Surrogate-model predictions

compound  symmetry  case  theory  remark  result
monoclinic HfO2  P21/c  nearest-neighbor pair of a Ti atom occupying a Hf site and a Li atom occupying a Hf site  ML-estimated HSE06  shallow levels aren't counted  transition level for +1/0 relative to the VBM 0.67 eV
Cu2O  Pn-3m  complex of germanium in place of one copper atom and sodium substituting for copper  ML-HSE06  shallow levels aren't counted  transition level above valence band (0/-1) 1.92 eV
wurtzite GaN  P63mc  V_Ga-Li_i pair  surrogate HSE06  -  binding energy (positive if they attract) (v_Ga(-2) + Li_i(+1) → v_Ga–Li_i(-1)) 2.62 eV
CuAu-I ordered InGaAs2  P-4m2  C_As substitutional defect adjacent to substitutional Ag on the Ga site, an ordered alloy  surrogate HSE06  -  binding energy (positive if they attract) (between neutral defects) 0.11 eV
diamond  -  single Sn atom replacing C next to Se occupying one C site  ML-estimated HSE06  -  binding energy (positive if they attract) (Se_C(0) + Sn_C(0) + e⁻ → Se_C–Sn_C(-1)) -0.94 eV
tetragonal SrTiO3  I4/mcm  1NN complex of a single Ca atom replacing Ti with the H interstitial  surrogate HSE06  -  neutral binding energy 2.44 eV
A-La2O3  -  first-neighbour pair formed by a single Li interstitial and the Na_i defect  ML-HSE06  -  binding energy of the 0 complex 0.4 eV
beta-Si3N4  P63/m  Fe on Si's site next to In on Si's site  surrogate HSE06  shallow levels aren't counted  ε(-2/-3) above the valence band maximum 4.54 eV
diamond cubic Si  Fd-3m  Mg on Si's site next to interstitial Fe  ML-estimated HSE06  -  E_B (neutral) 1.76 eV
alpha-Ge  -  germanium vacancy next to a chlorine atom at an interstitial site  surrogate HSE06  -  fixed-charge binding energy (q = 0) 2.07 eV
zinc-blende CdTe  -  arsenic substituting for tellurium paired with nitrogen in place of one tellurium atom  ML-estimated HSE06  shallow levels aren't counted  transition level below conduction band (0/-2) 0.95 eV
4H-SiC  -  Au on C's site next to C on Si's site  ML-estimated HSE06  shallow levels aren't counted  -1/-2 level, VBM-referenced 2.52 eV
In2O3  Ia-3  C_i with charge +4, bixbyite  estimated r2SCAN  -  hopping barrier for long-range diffusion 1.66 eV
Ga2O3  C2/m  Se_O-V_O pair [0], β-phase  ML-predicted r2SCAN  -  diffusion barrier 3.53 eV
zinc-blende InP  -  As_In substitutional defect and Se substituting for P on neighbouring sites  ML-HSE06  -  complex binding energy for total charge +2 -0.3 eV
Hf0.5Zr0.5O2 in hafnia's polar orthorhombic form, with Hf and Zr in alternate (001) planes  -  nearest-neighbor pair of substitutional Sb on the Hf sublattice and Lu replacing a Hf atom  surrogate HSE06  -  binding energy for all-neutral constituents 3.85 eV